Estimates, from a fitted model

ML-estimated transverse sound speed [mm/μs]:
Dy2TlCl7 is 1.63
SnC1.017B0.0147Al0.0003 is 3.68
Zr2Ru is 1.96
Ba3Sn0.5Bi2.5Se8 is 1.79
Ce4InSbS9 is 2.35
Pd2GeO4 (R-3) is 2.72
Ti2Nb0.2AlN0.8 is 4.84